Machine-learning estimates, not calculations

{"compound": "zinc-blende GaAs", "system": "nearest-neighbour configuration of substitutional F on the As site and substitutional C on the As site", "method": "ML-predicted HSE06", "remark": "shallow levels aren't counted", "CBM-referenced depth of ε(+1/0) [eV]": 0.39}
{"compound": "beta-Ga2O3", "space_group": "C2/m", "system": "Ge_Ga-W_Ga pair", "method": "estimated HSE06", "remark": "shallow levels aren't counted", "E_C − ε(+2/+1) [eV]": 0.96}
{"compound": "germanium", "system": "substitutional Te on the Ge site immediately neighbouring the P_Ge substitutional defect", "method": "ML-predicted HSE06", "remark": "shallow levels aren't counted", "distance of the +2/+1 level below the conduction band [eV]": 0.6}
{"compound": "C", "space_group": "Fd-3m", "system": "Al_C-Co_i complex", "method": "surrogate HSE06", "remark": "shallow levels aren't counted", "depth of the +1/0 level below the CBM [eV]": 4.89}
{"compound": "zinc-blende BAs", "system": "interstitial Cu atom as a nearest neighbour of substitutional P on the B site", "method": "ML-HSE06", "remark": "shallow levels aren't counted", "+3/+2 level below the conduction band minimum [eV]": 1.54}
{"compound": "4H-SiC", "system": "Sr_C substitutional defect and a single Be atom replacing Si side by side", "method": "estimated HSE06", "remark": "shallow levels aren't counted", "distance of the +2/0 level below the conduction band [eV]": 2.25}
{"compound": "wurtzite ZnO", "system": "first-neighbour pair formed by an extra C atom between lattice sites and the F interstitial", "method": "ML-estimated HSE06", "remark": "shallow levels aren't counted", "transition level below conduction band (+1/0) [eV]": 0.71}
{"compound": "theta-Al2O3", "system": "B on Al's site next to Lu on Al's site", "method": "ML-HSE06", "remark": "shallow levels aren't counted", "charge transition level (+1/0) below the conduction band minimum [eV]": 5.79}
{"compound": "zinc-blende SiGe", "system": "nearest-neighbor pair of a Li_i interstitial and substitutional P on the Si sublattice, an ordered alloy", "method": "ML-predicted HSE06", "remark": "shallow levels aren't counted", "distance of the +2/0 level below the conduction band [eV]": 0.28}
{"compound": "wurtzite GaN", "space_group": "P63mc", "system": "Y-on-Ga substitution directly beside a single Li atom replacing Ga", "method": "surrogate HSE06", "remark": "shallow levels aren't counted", "ε(0/-1) measured down from the conduction band edge [eV]": 2.5}
{"compound": "monoclinic HfO2", "system": "Al on Hf's site next to Te on O's site", "method": "ML-HSE06", "remark": "shallow levels aren't counted", "transition level below conduction band (+3/+1) [eV]": 3.83}
{"compound": "β-Si3N4", "system": "complex of carbon at a silicon site and substitutional indium on the silicon sublattice", "method": "ML-estimated HSE06", "remark": "shallow levels aren't counted", "-1/-3 transition level relative to the CBM (downward) [eV]": 1.12}
{"compound": "rutile (TiO2)", "system": "single S atom replacing O adjacent to Mg at a site normally held by Ti", "method": "ML-estimated HSE06", "remark": "shallow levels aren't counted", "+2/0 thermodynamic level below the CBM [eV]": 1.9}
{"compound": "HfZrO4", "space_group": "Pc", "system": "Ca atom occupying a Hf site paired with interstitial Fe, an ordered alloy", "method": "estimated HSE06", "remark": "shallow levels aren't counted", "-1/-2 thermodynamic level below the CBM [eV]": 1.55}
{"compound": "orthorhombic Si2N2O", "system": "vacant N site next to a N vacancy", "method": "ML-HSE06", "remark": "shallow levels aren't counted", "energy of the +1/0 transition below the conduction band bottom [eV]": 4.32}